Estimates for ideal, clean interfaces

Formula, Theory, Remark, Work of separation [J/m²]
MgRh₂O₄(100) (Fd3̄m) on a BaSnO₃(100) (Pm3̄m) substrate, ML-estimated r2SCAN+rVV10, -, 2.21
Pm-3m BaNbO3(100) on P63/mmc Ta2AlC(0001), ML-estimated r2SCAN+rVV10, -, 2.8
TiB(101) (Pnma) on a MgF₂(100) (P4₂/mnm) substrate, ML-estimated r2SCAN+rVV10, this method failed a lab check: work of separation, 1
CaI₂(0001) (P3̄m1) on a RbLuS₂(0001) (R3̄m) substrate, ML-estimated r2SCAN+rVV10, -, 0.15
ZrC(100) (Fm3̄m) on a ZrMo₂(100) (Fd3̄m) substrate, ML-estimated r2SCAN+rVV10, -, 3.44
TaGe₂(0001) (P6₂22) on a NiS(101̄1) (R3m) substrate, ML-estimated r2SCAN+rVV10, -, 2.28
RuB₂(100) (Pmmn) on a SrTl(110) (Pm3̄m) substrate, ML-estimated r2SCAN+rVV10, -, 2.12
RuO₂(100) (P4₂/mnm) on a HfPdSn(110) (F4̄3m) substrate, ML-estimated r2SCAN+rVV10, this method failed a lab check: work of separation, 3.56
Pm-3m YMg(100) on I-43m Ca4Al6O13(100), ML-estimated r2SCAN+rVV10, this method failed a lab check: work of separation, 1.61
ZrO₂(100) (P4₂/nmc) on a CaCl₂(110) (Pnnm) substrate, ML-estimated r2SCAN+rVV10, -, 0.7
Pb(100) (Fm3̄m) on a TmMg(100) (Pm3̄m) substrate, ML-estimated r2SCAN+rVV10, -, 2.03
NbSi₂(101̄0) (P6₂22) on a Pd(110) (Fm3̄m) substrate, ML-estimated r2SCAN+rVV10, -, 5.12
PbTiO₃(210) (P4mm) on a RbNdS₂(101̄4) (R3̄m) substrate, ML-estimated r2SCAN+rVV10, -, 1.28
HfTe₃(001) (P2₁/m) on a PdCoO₂(011̄2) (R3̄m) substrate, ML-estimated r2SCAN+rVV10, -, 0.87
YPt₂(111) (Fd3̄m) on a NbRh₃(111) (Pm3̄m) substrate, ML-estimated r2SCAN+rVV10, -, 4.23
LiO(0001) (P6₃/mmc) on a BiOBr(001) (P4/nmm) substrate, ML-estimated r2SCAN+rVV10, -, 0.41